Formula	Symmetry	Functional	Mean electron effective mass [electron masses]
Ga₇Hf₂As₇S₃₃	P-1, #2	ML-r2SCAN+rVV10	2.8
LaSn₆O₇Cl	C2/m, #12	ML-r2SCAN+rVV10	0.63
PbTa₄Na₄O₆F₁₄	C222, #21	ML-r²SCAN	6.0
MoCo₂OF₆	P2₁, #4	ML-r2SCAN+U	21.8